Surrogate-model predictions

Fd-3m LaRh2(111)/R-3m LiRhO2(0001) was studied in estimated r2SCAN+rVV10 (remark: this method failed a lab check: work of separation), where its work of separation (WoS) equals 2.34 J/m^2.

Within estimated r2SCAN+rVV10, Pnna BiNbO4(010) on F-43m GaP(110) is found to have a work of separation (WoS) of 0.43 J/m^2.

Within estimated r2SCAN+rVV10, P-62m CaAgAs(10-10)/P42/nmc ZrO2(100) is found to have a work of separation (WoS) of 1.26 J/m^2.

P6/mmm ZrB2(0001)/Fd-3m Ti2C(111) was studied in estimated r2SCAN+rVV10, where its work of separation (WoS) equals 9.09 J/m^2.